Estimates, from a fitted model

# ML-estimated band gap [eV]; ML-estimated bulk modulus [GPa]; ML-estimated formation enthalpy per atom [eV/at.]
Pb0.51Sn0.49Br2 = 3.19 22.1 -0.90
CrFe(LaO3)2 = 1.77 171 -3.01
InSb0.97Bi0.03 = 0.17 47.4 -0.14
Yb2MnZnHgO7 = 2.31 159 -2.42
Eu4Au1.92Ag0.08O9 = 2.08 129 -2.42
Nd0.2Ho0.8AlS3 = 2.82 75 -1.85
NaH3Se1.88S0.12O6 = 4.99 26.9 -1.14
Sr4As2.97P0.03 = 1.03 43.9 -1.27
Mg2AgInSe4 = 2.09 48.4 -0.94
orthorhombic AuOCl0.11I0.89 (Pnma) = 1.27 33.3 -0.13
MgSiCdSe4 = 2.80 42.0 -0.89
NaZn1.8Fe0.2ErO4 = 3.05 113 -2.44
Bi2SiSe1.9Te0.1 = 0.39 34.4 -0.31
Sr2InBiSe5 = 1.76 43.2 -1.28
tetragonal Cu0.97Ca0.03Bi2O4 (P4/ncc) = 1.56 59 -1.21
NbAg3Se4 = 2.05 23.1 -0.45
Ba3Sc2Ni2S2O5 = 1.58 89 -2.62
monoclinic Sr2Hg3Pd7O14 (C2/m) = 0.90 136 -0.99
Fe0.1Cd0.9MnO3 = 1.67 194 -1.73
Er3Ta5ZnO18 = 4.34 175 -3.29
CoAsO4 = 2.15 61 -1.34
Be0.02In0.98Te0.02As0.98 = 0.51 59 -0.28
Al0.14Ga0.86CuTe2 = 1.37 52 -0.38
ErInO3 = 3.72 168 -2.95